Surrogate-model predictions

Cmc21 MoP2(111) on P-3m1 Co2AlSi2(0001) was studied in estimated r²SCAN+rVV10, where its work of separation per unit area equals 2.23 J/m^2.

Within estimated r²SCAN+rVV10, the Ta₂C(011̄1) (P3̄m1)/Mo₂N(001) (I4₁/amd) interface is found to have a work of separation per unit area of 4.14 J/m^2.